Estimates from a network trained on simulations for materials that may not exist (not first-principles results):

[ML-DFT-r2SCAN] Hf4ZrGa (space group C2/m): wavelength of the reflectance dip = 447 nm
[ML-r2SCAN+rVV10] PrAs (space group Fm-3m): wavelength of the reflectance dip = 532 nm
[ML-r2SCAN+rVV10] TaSn2Te4 (space group P42/m): wavelength of the reflectance dip = 484 nm
[ML-DFT-r2SCAN] Ca2CuTh3 (space group Imm2): wavelength of the reflectance dip = 572 nm
[ML-DFT-r2SCAN] ScPt2Zn10 (space group Fmmm): wavelength of the reflectance dip = 429 nm
[ML-DFT-r2SCAN] Ca2In8Cu7Ni4Rh2 (space group P-1): wavelength of the reflectance dip = 464 nm
[ML-DFT-r2SCAN] MgB6Al6 (space group P-4m2): wavelength of the reflectance dip = 506 nm
[ML-DFT-r2SCAN] Pd6GaSn (space group P4/mmm): wavelength of the reflectance dip = 530 nm
[ML-DFT-r2SCAN] Ca3Ag3Sb2P (space group P-31m): wavelength of the reflectance dip = 538 nm
[ML-DFT-r2SCAN] Zr3Sc10AlAg2 (space group C2/c): wavelength of the reflectance dip = 502 nm
[ML-DFT-r2SCAN] Mg3Pd4Sn2 (space group P-3m1): wavelength of the reflectance dip = 540 nm
[ML-DFT-r2SCAN] TaY2InC (space group P4/mmm): wavelength of the reflectance dip = 512 nm
[ML-DFT-r2SCAN] LaSrPd2 (space group Pmm2): wavelength of the reflectance dip = 469 nm
[ML-DFT-r2SCAN] CaY2S3 (space group P-3m1): wavelength of the reflectance dip = 408 nm
[ML-DFT-r2SCAN] Zn4Bi3InO12 (space group Im-3m): wavelength of the reflectance dip = 556 nm
[ML-DFT-r2SCAN] Sb4AlTe5 (space group C2/m): wavelength of the reflectance dip = 541 nm
[ML-DFT-r2SCAN] Y5Pd2As (space group I4/mcm): wavelength of the reflectance dip = 417 nm
[ML-DFT-r2SCAN] ScW6In4Si2 (space group P6/mmm): wavelength of the reflectance dip = 510 nm
[ML-DFT-r2SCAN] LaRu2In2Cr (space group P4/mmm): wavelength of the reflectance dip = 478 nm
[ML-r2SCAN+rVV10] Y3C2 (space group P4/mmm): wavelength of the reflectance dip = 443 nm
[ML-DFT-r2SCAN] PtSnCuIn (space group F-43m): wavelength of the reflectance dip = 586 nm
[ML-DFT-r2SCAN] ZrNi9In2 (space group R-3m): wavelength of the reflectance dip = 433 nm
[ML-DFT-r2SCAN] Ca3Mg2Zn2In2 (space group P-31m): wavelength of the reflectance dip = 483 nm
[ML-DFT-r2SCAN] Sr2Sc2Ge3SbPd10 (space group Pm): wavelength of the reflectance dip = 533 nm
[ML-DFT-r2SCAN] Ca2Zn9Ni6Au2 (space group R-3m): wavelength of the reflectance dip = 480 nm
[ML-DFT-r2SCAN] Sr5Ta2O8 (space group P4/mmm): wavelength of the reflectance dip = 474 nm
[ML-DFT-r2SCAN] Y8RuCu2 (space group C2/m): wavelength of the reflectance dip = 463 nm
[ML-DFT-r2SCAN] ZrAu2In2 (space group P-3m1): wavelength of the reflectance dip = 561 nm
[ML-DFT-r2SCAN] Ni4Cu2Ga (space group R-3m): wavelength of the reflectance dip = 432 nm
[ML-DFT-r2SCAN] ordered NbAl0.5In0.5 (space group P4/mmm): wavelength of the reflectance dip = 496 nm
[ML-DFT-r2SCAN] Au3Zn (space group C2/c): wavelength of the reflectance dip = 430 nm
[ML-DFT-r2SCAN] Ni4AgInO (space group Cmcm): wavelength of the reflectance dip = 468 nm